ML-HSE predicts that monoclinic Ca$_2$IrO$_6$Sb in C2/m has an electronic permittivity of 4.58.
ML-r²SCAN+rVV10 with HSE06 band edges gives a substitutional O impurity at the vanadium site in monoclinic Fe$_{15}$P$_{64}$V in C2 (remark: further charges may be stable) a transition level above valence band (0/-1) of 0.93 eV.
ML-r²SCAN+rVV10 predicts that a rhombohedral Sb(0001)/rhombohedral Th$_3$N$_4$(01-15) junction (remark: this method failed a lab check) has a work of separation of 0.64 J/m².
ML-HSE predicts that the tetragonal HfO$_3$Sn(210) surface in P4mm (from the bulk band edges) has an ionization energy of 5.28 eV.
ML-r²SCAN+rVV10 with HSE06 band edges gives P42/nmc ZrO2(100) on Pnma LaRhO3(100) a valence offset (film less substrate) of -1.75 eV.
an ML model of the study of a defect (r²SCAN, against HSE06's band edges) predicts that interstitial H in SrMgTi2O6 in R3 (remark: further charges may be stable) has a defect's formation energy in mid-gap, under the growth that favours it of 0.30 eV.
ML-r²SCAN+rVV10 predicts that F-43m InP(110) on Pnma CaSc2O4(100) (remark: this method failed a lab check) has a work of separation of 0.66 J/m².
ML-r²SCAN gives monoclinic BiO$_{64}$Zr$_{31}$ in Cm (at 300 K) an isotopically pure lattice thermal conductivity of 3.9 W/(m K).
ML-r²SCAN predicts that trigonal C$_3$HfZr$_2$ in P-3m1 has a shear modulus of 180 GPa.
ML-r²SCAN predicts that amorphous Pt71B12Hf17 (remark: a learned potential made the glass) has a formation energy of -0.68 eV/atom.
ML-r²SCAN gives BeTe(001) contacted by Ti$_3$Sb an interface energy of 0.40 J/m².
ML-r²SCAN predicts that the orthorhombic As$_3$CoV$_2$(301) surface in Pnma has an adsorption energy of H by r2SCAN of -0.54 eV.
ML-r²SCAN gives the monoclinic AsN$_3$Y$_2$(010) surface in Cm an ionization energy of 3.54 eV.
ML-r²SCAN predicts that glassy tellurium magnesium niobium oxide (Te$_{0.78}$Mg$_{0.19}$Nb$_{0.03}$O$_{1.825}$) (remark: a learned potential made the glass) has a static dielectric constant of 19.2.
ML-r²SCAN+rVV10 with HSE06 band edges predicts that cubic ScPd$_3$(110)/tetragonal WO$_3$(001) (remark: this method failed a lab check) has an electron barrier of -0.80 eV.
ML-r²SCAN gives Ag2MgNi3 in P-3m1 a plasma frequency of 5.10 eV.
ML-r²SCAN+rVV10 gives orthorhombic Bi$_3$Pt$_7$Rh$_2$Sb$_3$Sr$_3$ in Cmcm a shear modulus of 28.2 GPa.
ML-r²SCAN, quasi-harmonic to first order predicts that monoclinic CuNi$_3$Si$_6$ in C2 has a mean linear thermal expansion at 300 K by r2SCAN of 10.1 10⁻⁶/K.
ML-r²SCAN gives triclinic BI$_2$LaO$_2$ in P-1 a shear modulus of 8.9 GPa.
ML-r²SCAN gives monoclinic Ge$_9$Pt$_{17}$ in Cm a plasma frequency of 2.84 eV.
ML-r²SCAN gives orthorhombic Pd$_2$PtSn$_2$ in Cmc2$_1$ an estimated band gap of 0.00 eV.
ML-r²SCAN+rVV10 gives Pt(111) on Ta-ended TaN(10−12) (tungsten carbide structure) (remark: this method failed a lab check) a work of separation of 5.33 J/m².
ML-r²SCAN+rVV10 predicts that the orthorhombic ordered NaMg$_{0.5}$Zn$_{0.5}$Bi(010) surface in Ibam has an ionization energy of 3.10 eV.
ML-r²SCAN predicts that ZrO$_2$ with a crystalline Ru$_3$Al metal gate (remark: a learned potential made the glass; this method failed a lab check) has an effective work function of 4.34 eV.